formula  functional  remark  n-type barrier height [eV]
Y2BiO2(103) (I4/mmm)/BaMg2Sb2(0001) (P-3m1) stack  ML-r2SCAN+rVV10 with HSE06 band edges  this method failed a lab check  0.67
FeCo(110) (Pm-3m)/InGaO3(0001) (P63/mmc) stack  ML-r2SCAN+rVV10 with HSE06 band edges  this method failed a lab check  0.07